# A fitted model's guesses for known or invented materials

According to an ML model of a learned potential, amorphous Si84Al16 oxynitride with 28% N has a density of 2.57 g/cm³.